At the ML-r2SCAN meta-GGA level, SrYCuO3 (Pnma, No. 62) (remark: without LO-TO splitting) shows a highest phonon wavenumber at q = 0 (without LO–TO splitting) of 666 cm-1.
According to ML-r2SCAN meta-GGA, ZnSnAsP (I212121) (remark: without LO-TO splitting) has a highest phonon wavenumber at q = 0 (without LO–TO splitting) of 325 cm-1.
According to ML-r2SCAN meta-GGA, BaBe2In4Ge2AsN9 (Pmn21) (remark: without LO-TO splitting) has a highest phonon wavenumber at q = 0 (without LO–TO splitting) of 875 cm-1.
According to ML-r2SCAN+U+rVV10, SrOCl3 (P2_1/c, No. 14) (remark: without LO-TO splitting) has a highest phonon wavenumber at q = 0 (without LO–TO splitting) of 1280 cm-1.
At the ML-r2SCAN+U level, Pu2Pd2Se (P-3m1, No. 164) (remark: without LO-TO splitting) shows a highest phonon wavenumber at q = 0 (without LO–TO splitting) of 155 cm-1.
At the ML-HSE06 hybrid DFT level, K2WO4 (C2/m) (remark: without LO-TO splitting) shows a highest phonon wavenumber at q = 0 (without LO–TO splitting) of 953 cm-1.
At the ML-r2SCANh level, Ca2LaTaO6 (Pc) (remark: without LO-TO splitting) shows a highest phonon wavenumber at q = 0 (without LO–TO splitting) of 767 cm-1.
According to ML-r2SCAN meta-GGA, Hf2RhIrBi2 (Pm) (remark: without LO-TO splitting) has a highest phonon wavenumber at q = 0 (without LO–TO splitting) of 189 cm-1.
At the ML-r2SCAN+U level, SrLaFeO4 (P2_1, No. 4) (remark: without LO-TO splitting) shows a highest phonon wavenumber at q = 0 (without LO–TO splitting) of 690 cm-1.
According to ML-r2SCAN meta-GGA, ScAl3N4 (Pmn2_1, No. 31) (remark: without LO-TO splitting) has a highest phonon wavenumber at q = 0 (without LO–TO splitting) of 779 cm-1.
At the ML-r2SCAN+U level, NiPdF6 (R-3, No. 148) (remark: without LO-TO splitting) shows a highest phonon wavenumber at q = 0 (without LO–TO splitting) of 588 cm-1.
At the ML-r2SCAN+U+rVV10 level, Cs2K4PuNpGa6Br6 (P21/c) (remark: without LO-TO splitting) shows a highest phonon wavenumber at q = 0 (without LO–TO splitting) of 236 cm-1.
At the ML-r2SCAN meta-GGA level, CeAgP4O12 (P2_1/c, No. 14) (remark: without LO-TO splitting) shows a highest phonon wavenumber at q = 0 (without LO–TO splitting) of 1303 cm-1.
At the ML-r2SCAN0 level, Ca2Hg(BO3)2 (Pm-3n) (remark: without LO-TO splitting) shows a highest phonon wavenumber at q = 0 (without LO–TO splitting) of 1338 cm-1.
At the ML-r2SCAN meta-GGA level, Ba2H3At (P4_322, No. 95) (remark: without LO-TO splitting) shows a highest phonon wavenumber at q = 0 (without LO–TO splitting) of 974 cm-1.
At the ML-r2SCAN meta-GGA level, Gd2Ti4Se11 (C2/c, No. 15) (remark: without LO-TO splitting) shows a highest phonon wavenumber at q = 0 (without LO–TO splitting) of 308 cm-1.
At the ML-r2SCAN meta-GGA level, Ta3Nb3RuRh5 (Immm, No. 71) (remark: without LO-TO splitting) shows a highest phonon wavenumber at q = 0 (without LO–TO splitting) of 242 cm-1.
According to ML-r2SCAN+rVV10, TaInAsSe (P3m1, No. 156) (remark: without LO-TO splitting) has a highest phonon wavenumber at q = 0 (without LO–TO splitting) of 250 cm-1.
At the ML-r2SCAN meta-GGA level, CaBe2CoNi2N9 (P-1, No. 2) (remark: without LO-TO splitting) shows a highest phonon wavenumber at q = 0 (without LO–TO splitting) of 1839 cm-1.
According to ML-r2SCAN meta-GGA, Rb4PbO4 (P-1, No. 2) (remark: without LO-TO splitting) has a highest phonon wavenumber at q = 0 (without LO–TO splitting) of 557 cm-1.
According to ML-r2SCAN meta-GGA, Hf2V2Cu4Ge7 (P-6m2, No. 187) (remark: without LO-TO splitting) has a highest phonon wavenumber at q = 0 (without LO–TO splitting) of 303 cm-1.
At the ML-r2SCAN meta-GGA level, Ba4Cu2O7 (P2_1/c, No. 14) (remark: without LO-TO splitting) shows a highest phonon wavenumber at q = 0 (without LO–TO splitting) of 583 cm-1.
At the ML-r2SCAN+rVV10 level, RbNa2PSe4 (Imm2, No. 44) (remark: without LO-TO splitting) shows a highest phonon wavenumber at q = 0 (without LO–TO splitting) of 429 cm-1.
According to ML-r2SCAN meta-GGA, Tb3Lu4Mg6H9C9O30 (Pmm2, No. 25) (remark: without LO-TO splitting) has a highest phonon wavenumber at q = 0 (without LO–TO splitting) of 3347 cm-1.
At the ML-r2SCAN+rVV10 level, BaPb3Se4 (Pm, No. 6) (remark: without LO-TO splitting) shows a highest phonon wavenumber at q = 0 (without LO–TO splitting) of 164 cm-1.
At the ML-r2SCAN+rVV10 level, YOI (R3, No. 146) (remark: without LO-TO splitting) shows a highest phonon wavenumber at q = 0 (without LO–TO splitting) of 503 cm-1.
According to ML-r2SCAN meta-GGA, Mn2PN3 (Cmc2_1, No. 36) (remark: without LO-TO splitting) has a highest phonon wavenumber at q = 0 (without LO–TO splitting) of 952 cm-1.
At the ML-r2SCAN+rVV10 level, GaSn3PSe4S5 (P2_1/c, No. 14) (remark: without LO-TO splitting) shows a highest phonon wavenumber at q = 0 (without LO–TO splitting) of 494 cm-1.
At the ML-r2SCAN meta-GGA level, Na6SbAsSe6 (P2_13, No. 198) (remark: without LO-TO splitting) shows a highest phonon wavenumber at q = 0 (without LO–TO splitting) of 259 cm-1.
According to ML-r2SCAN+rVV10, Tl(H2)(SH) (Pmc2_1, No. 26) (remark: without LO-TO splitting) has a highest phonon wavenumber at q = 0 (without LO–TO splitting) of 3335 cm-1.
According to ML-r2SCAN meta-GGA, Ra4ZnSn3F16 (Pm, No. 6) (remark: without LO-TO splitting) has a highest phonon wavenumber at q = 0 (without LO–TO splitting) of 468 cm-1.
According to ML-r2SCAN meta-GGA, Pt3PbSb2 (Cmcm, No. 63) (remark: without LO-TO splitting) has a highest phonon wavenumber at q = 0 (without LO–TO splitting) of 181 cm-1.